HfTaSbP (P63mc) by ML-DFT (r2SCAN) => cohesive energy with spin-orbit coupling 5.7 eV/atom
PF3 (Pna21, orthorhombic) by ML-r2SCAN+rVV10 => cohesive energy with spin-orbit coupling 4.1 eV/atom
HfInF5 (P21/c, monoclinic) by ML-DFT (r2SCAN) => cohesive energy with spin-orbit coupling 5.2 eV/atom
Pt4Sc4Sr (I4/m, tetragonal) by ML-DFT (r2SCAN) => cohesive energy with spin-orbit coupling 5.3 eV/atom